tetragonal intermetallic Ti4Co3Zn (P4/mmm, #123) / ML-r2SCAN / max. plasma freq. 3.06 eV